AgC10N4H4S4Br2 [P-1, triclinic] | ML-r²SCAN+rVV10 (remark: without LO-TO splitting) | highest Γ-point phonon frequency: 2942 cm⁻¹
V2NiGe [P21/m, monoclinic], (30-1) slab | an ML model of the study of adsorption in HSE06 (starting from r²SCAN's structures) | ΔE_Cl* (HSE06): -1.98 eV